Values estimated by a neural network

crystalline Nb₃MoN₄/a-HfO₂; ML-DFT (r2SCAN) (remark: a learned potential made the glass; this method failed a lab check); effective work function of the metal on the dielectric: 3.7 eV
crystalline Al₃Ta/a-ZrO₂; ML-DFT (r2SCAN) (remark: a learned potential made the glass; this method failed a lab check); effective work function of the metal on the dielectric: 3.7 eV
largely disordered HfPt/a-Al₂O₃; ML-DFT (r2SCAN) (remark: a learned potential made the glass; this method failed a lab check); effective work function of the metal on the dielectric: 3.8 eV
AlBa/a-Al₂O₃; ML-DFT (r2SCAN) (remark: a learned potential made the glass; this method failed a lab check); effective work function of the metal on the dielectric: 3.3 eV